Estimates, from a fitted model

For each compound: ML-estimated total thermal conductivity [W/m·K]; ML-estimated atomic volume [Å³]; ML-estimated bulk modulus B [gigapascals]
GdCd3As3 2.06, 24.7, 57
GdInCo2Bi2O9 1.69, 12.58, 120
RbDyCdTe3 0.76, 35.3, 21
RbCe2Ag3Te5 0.60, 31.5, 31
rhombohedral BaMg(NTi3)2 (R-3) 4.08, 16.51, 120
Li6Al6Si3TeSe20 1.39, 24.1, 32
rhombohedral BaAl2SiS6 (R3) 1.10, 22.8, 40
Cd3Ga2Te6 1.41, 31.9, 32